Estimated by a model fitted to DFT

Within estimated HSE06, the first-neighbour pair formed by a single C atom replacing O and the P_O substitutional defect in monoclinic Ga2O3 (remark: shallow levels aren't counted) is found to have a ε(+7/+5) − E_V of 0.9 eV.
The first-neighbour pair formed by an extra C atom between lattice sites and a single Lu atom replacing Hf in monoclinic HfO2 was studied in ML-predicted HSE06, where its binding energy (positive if they attract) (Fermi level at the host's own trapped hole's level) equals 0.7 eV.
Within ML-r2SCAN, Ca migration by the interstitial mechanism in SiC in P63mc (4H, charge +2) is found to have a migration enthalpy of 2.45 eV.
A single Ga atom replacing P and Cd substituting for In on neighbouring sites in zinc-blende InP was studied in ML-estimated HSE06, where its complex binding energy for total charge -1 equals 0.3 eV.
Within ML-predicted HSE06, a vacancy on the O site beside Y substituting for Ga in crystalline InGaZnO4, with Ga and Zn ordered in rows is found to have a binding energy (positive if they attract) (Y_Ga(0) + v_O(0) → Y_Ga–v_O(0)) of 0.07 eV.
Within ML-estimated HSE06, a nearest-neighbor pair of Ca in place of one Zr atom and an Ag atom occupying a Zr site in monoclinic ZrO2 is found to have a charge-neutral pair binding energy of 0.94 eV.
A S atom occupying a N site beside K on the Al site in wurtzite AlN was studied in ML-HSE06, where its binding energy (positive if they attract) (K_Al(0) + S_N(+1) → K_Al–S_N(+1)) equals 0.8 eV.
Within ML-estimated HSE06, the nearest-neighbour pair of substitutional Na on the Sn site and Sr on the Sn sublattice in rutile SnO2 in P42/mnm is found to have an energy released by the reaction Na_Sn(+1) + Sr_Sn(0) → Na_Sn–Sr_Sn(+1) of 2.36 eV.
Within estimated HSE06, the La_Hf-Se_O complex in HfZrO4 in Pc (an ordered alloy) (remark: shallow levels aren't counted) is found to have a +7/+5 thermodynamic level (from VBM) of 0.62 eV.
Within estimated HSE06, interstitially diffusing C with charge -2 in MgO (rock-salt) is found to have an activation energy for migration of 2.24 eV.
Within surrogate HSE06, a nearest-neighbor pair of a V_Al vacancy and P at an O site in alpha-Al2O3 in R-3c (remark: shallow levels aren't counted) is found to have a +2/0 level relative to the VBM of 2.65 eV.
Within ML-estimated HSE06, the nearest-neighbour pair of O at an interstitial site and N occupying one O site in α-quartz SiO2 is found to have a defect-pair binding energy for N_O(-1) + O_i(-2) → N_O–O_i(-3) of -1.53 eV.